At the ML-r2SCAN meta-GGA level, RuW on amorphous HfO2 with 4.5 O/nm² between them (remark: a learned potential made the glass; this method failed a lab check) shows an effective work function of 4.58 eV.
According to ML-r2SCAN meta-GGA, crystalline W3Ir on amorphous ZrO2 with 7 O/nm² between them (remark: a learned potential made the glass; this method failed a lab check) has an effective work function of 4.68 eV.
At the ML-r2SCAN meta-GGA level, crystalline Ti3Ir on amorphous ZrO2 (remark: a learned potential made the glass; this method failed a lab check) shows an effective work function of 3.65 eV.
At the ML-r2SCAN meta-GGA level, a crystalline Ir3Zn/amorphous HfO2 gate stack, with 7 O/nm² at the interface (remark: a learned potential made the glass; this method failed a lab check) shows an effective work function of 5.75 eV.
At the ML-r2SCAN meta-GGA level, crystalline Nb3TaN4 on amorphous Al2O3 (remark: a learned potential made the glass; this method failed a lab check) shows an effective work function of 4.88 eV.
At the ML-r2SCAN meta-GGA level, a crystalline ScN/amorphous HfSiO4 gate stack, with 2 O/nm² at the interface (remark: a learned potential made the glass; this method failed a lab check) shows an effective work function of 4.76 eV.
At the ML-r2SCAN meta-GGA level, a La3Ta/amorphous SiO2 gate stack (remark: a learned potential made the glass; this method failed a lab check) shows an effective work function of 3.11 eV.
At the ML-r2SCAN meta-GGA level, Mo3V on amorphous ZrO2 (remark: a learned potential made the glass; this method failed a lab check) shows an effective work function of 3.99 eV.
At the ML-r2SCAN meta-GGA level, a crystalline PtW/amorphous HfO2 gate stack, with 4.5 O/nm² at the interface (remark: a learned potential made the glass; this method failed a lab check) shows an effective work function of 4.98 eV.
According to ML-r2SCAN meta-GGA, a crystalline AuZrN2/amorphous ZrO2 gate stack (remark: a learned potential made the glass; this method failed a lab check) has an effective work function of 4.11 eV.
According to ML-r2SCAN meta-GGA, a CaMn/amorphous HfO2 gate stack (remark: a learned potential made the glass; this method failed a lab check) has an effective work function of 3.24 eV.
At the ML-r2SCAN meta-GGA level, Be3Bi on amorphous SiO2 (remark: a learned potential made the glass; this method failed a lab check) shows an effective work function of 3.88 eV.
At the ML-r2SCAN meta-GGA level, a Rh3Cd/amorphous HfO2 gate stack (remark: a learned potential made the glass; this method failed a lab check) shows an effective work function of 4.28 eV.
At the ML-r2SCAN meta-GGA level, an Y3Sb/amorphous SiO2 gate stack (remark: a learned potential made the glass; this method failed a lab check) shows an effective work function of 3.27 eV.
At the ML-r2SCAN meta-GGA level, a largely disordered LuW/amorphous Al2O3 gate stack (remark: a learned potential made the glass; this method failed a lab check) shows an effective work function of 3.43 eV.
At the ML-r2SCAN meta-GGA level, a largely disordered Zn3Pt/amorphous Al2O3 gate stack (remark: a learned potential made the glass; this method failed a lab check) shows an effective work function of 4.14 eV.